Neural-network predictions for materials that may not exist (not first-principles results)

| Formula | Method | Unrelaxed work of separation [J/m²] |
|---|---|---|
| monolayer Bi2Se3 on Mg(0001) | ML-r2SCAN+rVV10 | 2.07 |